Estimates for ideal, clean interfaces

Compound & Method & Remark & Result \\
\hline
cubic Co$_{2}$MnSi(111)/tetragonal PdSe(100) stack & estimated r²SCAN+rVV10 & this method failed a lab check: work of separation & work of separation per unit area 3 J/m2 \\
rhombohedral Ni$_{3}$C(01-12)/cubic LaPd$_{3}$(111) stack & estimated r²SCAN+rVV10 & - & work of separation per unit area 3.3 J/m2 \\
cubic KZnF$_{3}$(100)/cubic BaSnO$_{3}$(110) stack & estimated r²SCAN+rVV10 & - & work of separation per unit area 1.6 J/m2 \\
Fm-3m KBr(100) on Pnma GeSe(100) & estimated r²SCAN+rVV10 & - & work of separation per unit area 0.3 J/m2 \\
monoclinic MgV$_{2}$O$_{6}$(001)/orthorhombic PdF$_{4}$(100) stack & estimated r²SCAN+rVV10 & - & work of separation per unit area 0.7 J/m2 \\
interface between Mo(110) and HfO$_{2}$(210) (polar orthorhombic hafnia structure) & estimated r²SCAN+rVV10 & this method failed a lab check: a work of adhesion's change between two substrates & interface separation energy 1.8 J/m2 \\
interface between Sr(001) and SiC(10−10) (4H structure) & estimated r²SCAN+rVV10 & this method failed its lab check & interface separation energy 2.2 J/m2 \\
P63/mmc PtSn(10-10) on Pm-3m CoAl(110) & estimated r²SCAN+rVV10 & - & work of separation per unit area 2.6 J/m2 \\
P-6m2 WC(10-10) on Pca21 ZrO2(110) & estimated r²SCAN+rVV10 & this method failed a lab check: work of separation & work of separation per unit area 1.5 J/m2 \\
cubic MgPd(111)/fcc Co(111) stack & estimated r²SCAN+rVV10 & - & work of separation per unit area 2.8 J/m2 \\
η′-Cu$_{6}$Sn$_{5}$(100)/cubic GaAs(110) stack & estimated r²SCAN+rVV10 & this method failed a lab check: work of separation & work of separation per unit area 1.1 J/m2 \\
orthorhombic MgSiN$_{2}$(010)/orthorhombic LaAsTe(001) stack & estimated r²SCAN+rVV10 & - & work of separation per unit area 0.9 J/m2 \\